Surrogate-model predictions

With ML-hybrid DFT (HSE06), we obtain for a vanadium atom occupying a silicon lattice site paired with a calcium atom occupying a silicon lattice site in 4H-SiC (remark: shallow levels aren't counted) a (0/1-) level relative to the valence band maximum of 1.01 eV.
With ML-predicted HSE06, we obtain for a hydrogen interstitial beside barium replacing a hafnium atom in HfO2 (Pca21) (remark: shallow levels aren't counted) a ε(-1/-3) above the valence band maximum of 4.12 eV.
With surrogate HSE06, we obtain for Ni occupying one Al site and the Ga-on-Al substitution on neighbouring sites in wurtzite AlN (remark: shallow levels aren't counted) a ε(0/-1) − E_V of 1.45 eV.
Calculations on Si on N's site next to interstitial Cl in wurtzite GaN with ML-HSE06 (remark: shallow levels aren't counted) yield a ε(+1/0) above the valence band maximum of 1.09 eV.
Calculations on La occupying one C site and the S_C substitutional defect on neighbouring sites in C (Fd-3m) with ML-HSE06 (remark: shallow levels aren't counted) yield a transition level above valence band (+1/0) of 4.1 eV.